Estimated by a model fitted to DFT

1. HfSiO4(101) with a Ta4N5(100) overlayer: ML-r2SCAN+rVV10 (remark: this method failed a lab check: work of separation) work of separation W_sep 1.78 J m⁻²
2. TmNiSb(100) with a CuAu(101) overlayer: ML-r2SCAN+rVV10 (remark: this method failed a lab check: work of separation) work of separation W_sep 2.29 J m⁻²
3. C2/c LuNbO4(110) on Pm-3m RbCaF3(100): ML-r2SCAN+rVV10 work of separation W_sep 1.26 J m⁻²
4. In2Ge2O7(010) with a hexagonal Co(0001) overlayer: ML-r2SCAN+rVV10 (remark: this method failed a lab check: work of separation) work of separation W_sep 1.54 J m⁻²
5. Ge2ON2(010) with a fcc Co(110) overlayer: ML-r2SCAN+rVV10 (remark: this method failed a lab check: work of separation) work of separation W_sep 2.5 J m⁻²
6. PbSe(100) with a bcc W(110) overlayer: ML-r2SCAN+rVV10 (remark: this method failed a lab check: work of separation) work of separation W_sep 2.46 J m⁻²
7. MgS(100) with a Na2Te(111) overlayer: ML-r2SCAN+rVV10 work of separation W_sep 0.26 J m⁻²
8. I4/mcm W2B(101) on Fm-3m Al(111): ML-r2SCAN+rVV10 work of separation W_sep 3.93 J m⁻²
9. Fm-3m LaSe(100) on Cmcm ScGe2(010): ML-r2SCAN+rVV10 work of separation W_sep 1.84 J m⁻²
10. Fm-3m KBr(100) on F-43m YNiBi(100): ML-r2SCAN+rVV10 work of separation W_sep 0.66 J m⁻²
11. NiSi(011) with a HfRu(100) overlayer: ML-r2SCAN+rVV10 work of separation W_sep 4.6 J m⁻²
12. Pm-3m NiAl(111) on P-62m CaAgP(10-10): ML-r2SCAN+rVV10 (remark: this method failed a lab check: work of separation) work of separation W_sep 2.98 J m⁻²
13. SrZn2As2(0001) with a FeNi3(111) overlayer: ML-r2SCAN+rVV10 (remark: this method failed a lab check: work of separation) work of separation W_sep 2.15 J m⁻²
14. Ti2GaN(0001) with a LaCd(111) overlayer: ML-r2SCAN+rVV10 work of separation W_sep 2.72 J m⁻²
15. P21/c MoO2(100) on Fm-3m Ir(111): ML-r2SCAN+rVV10 work of separation W_sep 2.29 J m⁻²
16. NdB3O6(10-1) with an YP(100) overlayer: ML-r2SCAN+rVV10 (remark: this method failed a lab check: work of separation) work of separation W_sep 0.69 J m⁻²
17. Ca(111)–PdSi(011) (MnP structure) interface: ML-r2SCAN+rVV10 (remark: this method has passed no lab check, and failed one on pairs that react) work of separation W_sep 2.54 J m⁻²
18. P21/c XeF4(10-2) on R3m MoS2(0001): ML-r2SCAN+rVV10 work of separation W_sep 0.17 J m⁻²
19. Li2ZrF6(10-10) with a NaH(100) overlayer: ML-r2SCAN+rVV10 work of separation W_sep 0.42 J m⁻²
20. K(110)–Al2O3(0001) (corundum structure) interface: ML-r2SCAN+rVV10 (remark: this method failed a lab check: a work of adhesion's change between two substrates) work of separation W_sep 0.81 J m⁻²
21. PbTe(110) with a Bi2Al4O9(010) overlayer: ML-r2SCAN+rVV10 work of separation W_sep 0.36 J m⁻²
22. ScAl3N4(010) [wurtzite (11-20)] with a tetragonal MoO2(101) overlayer: ML-r2SCAN+rVV10 (remark: this method failed a lab check: work of separation) work of separation W_sep 3.1 J m⁻²
23. PdGe(101) with a Pd4S(110) overlayer: ML-r2SCAN+rVV10 work of separation W_sep 3.62 J m⁻²
24. VIr3(111) with a MgB2(10-11) overlayer: ML-r2SCAN+rVV10 work of separation W_sep 3.69 J m⁻²
25. Lu(0001) with a Ti9Se2(010) overlayer: ML-r2SCAN+rVV10 work of separation W_sep 2.46 J m⁻²
26. LiTl(110) with a ThRh3(110) overlayer: ML-r2SCAN+rVV10 work of separation W_sep 2.72 J m⁻²
27. YPt3(110) with a Ti3Se4(10-10) overlayer: ML-r2SCAN+rVV10 work of separation W_sep 2.5 J m⁻²
28. Ti3AlC(111) with a CoGa(110) overlayer: ML-r2SCAN+rVV10 work of separation W_sep 3.88 J m⁻²
29. cubic CdS(100) with a BaZnOS(010) overlayer: ML-r2SCAN+rVV10 work of separation W_sep 0.91 J m⁻²
30. PbSe(110) with a BaO2(110) overlayer: ML-r2SCAN+rVV10 work of separation W_sep 0.48 J m⁻²
31. V2GaC(0001) with a Tc(0001) overlayer: ML-r2SCAN+rVV10 work of separation W_sep 5.66 J m⁻²
32. SrTiO3(110) with a MgAl2Se4(0001) overlayer: ML-r2SCAN+rVV10 work of separation W_sep 0.23 J m⁻²